Approximate values from a learned model for possibly hypothetical materials

At the ML-r2SCAN meta-GGA level, amorphous Sb54Y46 oxide (remark: a learned potential made the glass) shows a formation energy of -2.60 eV/atom.
At the ML-r²SCAN+D3 level, glassy Se0.47As0.22Te0.13Ge0.11Si0.07 (remark: a learned potential made the glass) shows a formation energy of -0.10 eV/atom.
At the ML-r2SCAN meta-GGA level, glassy Mg0.66Si0.26Y0.08O1.3 (remark: a learned potential made the glass) shows a formation energy of -2.99 eV/atom.
According to ML-r2SCAN meta-GGA, glassy Si0.49Y0.38Ta0.13O1.88 (remark: a learned potential made the glass) has a formation energy of -3.26 eV/atom.
According to ML-r²SCAN+D3, glassy As0.41S0.24Se0.23Si0.12 (remark: a learned potential made the glass) has a formation energy of -0.17 eV/atom.
According to ML-r2SCAN meta-GGA, amorphous Al59Sr23Ta18 oxide (remark: a learned potential made the glass) has a formation energy of -3.16 eV/atom.
According to ML-r2SCAN meta-GGA, amorphous Se76Sr24 oxide (remark: a learned potential made the glass) has a formation energy of -1.82 eV/atom.
At the ML-r²SCAN+D3 level, glassy Sb0.54Ga0.32Te0.14 (remark: a learned potential made the glass) shows a formation energy of -0.11 eV/atom.
According to ML-r2SCAN meta-GGA, glassy silicon scandium oxynitride (Si0.95Sc0.05O1.114N0.574) (remark: a learned potential made the glass) has a formation energy of -2.21 eV/atom.
According to ML-r2SCAN meta-GGA, glassy Si0.44La0.26Sr0.17Al0.13O1.64 (remark: a learned potential made the glass) has a formation energy of -3.28 eV/atom.
According to ML-r²SCAN+D3, glassy Te0.44Ge0.41Sb0.15 (remark: a learned potential made the glass) has a formation energy of 0.07 eV/atom.
According to ML-r2SCAN meta-GGA, amorphous Al59Ga41 oxide (remark: a learned potential made the glass) has a formation energy of -2.76 eV/atom.